ML estimates (not first-principles results)

According to ML-r2SCAN, Y3Mg3Zn intermetallic in Fd-3m has a total DOS at the Fermi energy of 0.85 per eV per atom.
According to ML-r2SCAN, NbPt2Al intermetallic in P4mm has an ε″ (interband, 1 eV) of 32.7.